Rough figures, taken from calculations and perturbed at random

Formula, Case, Method, Binding energy for V_{O}′′ + H_{i}′ → (V_{O}-H_{i})′′′ (energy released on pairing) [eV]
ferroelectric orthorhombic HfO2, oxygen-site vacancy complexed with interstitial hydrogen, approximate DFT-HSE06, 0.69